Estimates, from a fitted model

For each compound: ML-estimated room-temperature thermal conductivity [W/(m K)]; ML-estimated formation enthalpy [eV/atom]; ML-estimated Debye temperature θ_D [K]; ML-estimated polycrystalline Young's modulus [GPa]
Gd12Ni5O | 2.7 -0.50 192 58
Pr3Er2Ta8I3O26 | 1.5 -3.17 332 143
SbGe7 | 4.5 0.04 297 92
Yb1.72Sc0.28Si2O7 | 4.0 -3.50 506 190
Ta2ZnS6 | 3.5 -1.02 235 58
GeFeS2 | 3.6 -0.47 327 92
Na10Mo8O29 | 2.3 -2.13 341 58
Pb0.77Sn0.23S (space group Pnma) | 0.58 -0.50 192 52
NbNi4P12 | 9 -0.43 572 231
EuLu2Se3.2S0.8 | 1.4 -2.16 218 81
PtCr2S4 | 3.5 -0.76 325 116
CaGa4S7 | 1.4 -1.20 288 57
BaHfAl2O6 | 3.8 -3.59 503 223
Li6MgAs3Se3Br11 | 0.63 -1.10 178 23.1
Mn5Si0.95P0.05B2 (space group I4/mcm) | 11 -0.39 599 278
Rb2Pt3Se4 | 1.4 -0.72 119 21.3
AgLiSc2Se4 | 1.3 -1.50 241 63
TmCoSb | 2.4 -0.74 274 136
Be2HgSb2 (space group P-3m1) | 7.3 0.02 228 66
TiAsPd | 3.4 -0.78 296 140
BaTm2InAgTe6 | 0.55 -1.17 174 49.7
TiO3 | 4.9 -2.49 530 130
SrGaS2 | 2.0 -1.68 266 62
SrB4S7 | 2.7 -0.88 431 91
Zr0.41Ti0.59CoSb | 13 -0.71 399 194
TaMn3P3O | 6.3 -0.91 374 181
O3TbTl | 3.1 -2.34 317 135
Ni0.2Ir0.8 | 64 0.03 380 439
KBaF3 | 2.4 -3.67 281 49.2
hafnium tribromide (HfBr3) | 6.2 -1.56 132 25.6
Ba1.17La0.001F1.83 | 10 -3.84 243 53
Ca(LiO)2 | 12 -2.55 720 158